Machine-learning estimates, not calculations

P213 RhSi(100) on Cmcm HfGe2(010)
functional: ML-predicted r2SCAN+rVV10
work of separation (WoS): 2.76 J m⁻²

Pm-3n Nb3Au(100) on I41/a CaZnF4(001)
functional: ML-predicted r2SCAN+rVV10
remark: this method failed a lab check: work of separation
work of separation (WoS): 1.57 J m⁻²

film of Bi(0001) on In(110)
functional: ML-predicted r2SCAN+rVV10
work of separation (WoS): 0.57 J m⁻²

film of CdBr2(0001) on BaO2(110)
functional: ML-predicted r2SCAN+rVV10
work of separation (WoS): 0.31 J m⁻²

Pm-3m TmTl(110) on Pm-3m NdCd(110)
functional: ML-predicted r2SCAN+rVV10
work of separation (WoS): 2.13 J m⁻²

Na(110) on Sr2TiO4(001) (K2NiF4 structure)
functional: ML-predicted r2SCAN+rVV10
remark: this method failed a lab check: a work of adhesion's change between two substrates
interfacial cleavage energy: 0.5 J m⁻²

R-3m LaCuO2(01-12) on R-3m KPrO2(0001)
functional: ML-predicted r2SCAN+rVV10
work of separation (WoS): 0.66 J m⁻²

film of Mn2Au(001) on Ba3GeO(010)
functional: ML-predicted r2SCAN+rVV10
remark: this method failed a lab check: work of separation
work of separation (WoS): 1.12 J m⁻²

film of BaSiO3(001) on KNbO3(100)
functional: ML-predicted r2SCAN+rVV10
work of separation (WoS): 0.64 J m⁻²

AgMg(110) on HfO2(100) (polar orthorhombic hafnia structure)
functional: ML-predicted r2SCAN+rVV10
remark: this method failed a lab check: a work of adhesion's change between two substrates
interfacial cleavage energy: 1.02 J m⁻²

film of FeAl3Si2(110) on V2B3(010)
functional: ML-predicted r2SCAN+rVV10
work of separation (WoS): 3.86 J m⁻²

film of VB(010) on SiS2(110)
functional: ML-predicted r2SCAN+rVV10
remark: this method failed a lab check: work of separation
work of separation (WoS): 1.91 J m⁻²